Source of all values: a machine-learned model estimating the named method's output, not calculations or measurements. Some random noise has been added.

Turning to a complex of one vacancy and three C and one Bi on adjoining lattice sites in diamond-cubic Ge (Fd-3m), the ML-HSE06 total complex binding energy (summed formation energies of the neutral constituents minus that of the neutral cluster) amounts to about 2.9 eV.
For an Au–Pt defect pair (Auᵢ–Ptᵢ) in diamond cubic Si (Fd-3m, No. 227), the ML-HSE06 pair binding energy (> 0 is attractive) for neutral defects is 1.72 eV.
The ML-HSE06 result for the binding energy E_b (neutral defects, isolated defects minus complex) of a pair made of a Br substitutional and an interstitial Pt atom (Br_Ge–Pt_i) in diamond-cubic germanium (Fd-3m, cubic) is 2.14 eV.
In this work, the E_b for neutral defects (energy released on pairing) for the complex formed by a substitutional Be impurity at the Si site and a substitutional Fe impurity at the Ge site in zinc-blende Si0.5Ge0.5 (F-43m, alloy in an ordered configuration) at the ML-HSE06 level is 0.2 eV.
Evaluating the E_bind (neutral defects, positive = bound) for Pd on Ge's site next to interstitial Zn in zinc-blende SiGe (F-43m, an ordered alloy) with ML-HSE06 gives 1.8 eV.
For reference, the ML-HSE06 E_bind (positive means attraction) for neutral defects for Cd on Ge's site next to O on Ge's site in diamond-cubic Ge (Fd-3m) is 2.18 eV.
Going by ML-HSE06, the interstitial-to-cluster binding energy for diamond-cubic Ge (Fd-3m) containing an interstitial S atom attached to the vacancy-centred Si4V cluster (remark: all defects neutral) should be about 3.0 eV.
This section concerns a fluorine–chromium defect pair (F_Si–Crᵢ) in zinc-blende Si₀.₅Ge₀.₅ (ordered arrangement of the alloy atoms), whose Eb for neutral pair from neutral constituents (isolated defects minus complex) in ML-HSE06 is 2.3 eV.
Within the ML-HSE06 approximation, the binding energy (positive if they attract) (between neutral defects) for the ($\mathrm{Bi_{Ge}}$ + $\mathrm{As_{Ge}}$) complex in germanium (Ge) takes the value 0.6 eV.
For the vacancy-centred Sn3V cluster in diamond-cubic Ge (Fd-3m) after capturing an extra B atom between lattice sites, the sequential binding energy (energy with which the preformed neutral cluster holds one further neutral interstitial) expected from ML-HSE06 is 4.6 eV.
With ML-HSE06, the binding energy (positive if they attract) (between neutral defects) for a defect pair of a P-for-Si substitution and the Li interstitial in zinc blende SiGe (ordered mixed crystal) is 0.3 eV.
Here the binding energy (neutral pair from neutral constituents, isolated defects minus complex) for substitutional Re neighboring a Cl interstitial defect in Ge (germanium) is given by ML-HSE06 as about 1.1 eV.
Evaluating the complex binding energy (> 0 is attractive) for neutral pair from neutral constituents for Cu on Si's site next to interstitial Al in zinc-blende SiGe (F-43m, an ordered alloy) with ML-HSE06 gives 2.5 eV.
Result for O on a lattice site adjacent to Mo on a lattice site in diamond cubic Si, ML-HSE06 level, binding energy (positive if they attract) (between neutral defects): 2.0 eV.
Method: ML-HSE06; property: cumulative binding energy; structure: the vacancy-centred SeS3V cluster in Ge (germanium) (remark: all defects neutral); value: 8.52 eV.
If ML-HSE06 is used for the copper-iron pair (Cu<sub>Si</sub>–Fe<sub>i</sub>) in diamond cubic Si, the resulting binding energy (neutral defects, positive = bound) is 1.6 eV.
Our ML-HSE06 estimate of the total cluster binding energy for a vacancy with two Be and two In on neighbouring lattice sites in diamond-cubic Ge (remark: all defects neutral) is 3.25 eV.
When a vacant site bordered by one Mg in substitutional positions in Ge after capturing an extra vanadium atom between lattice sites (remark: all defects neutral) is treated with ML-HSE06, the interstitial-to-cluster binding energy is 2.4 eV.
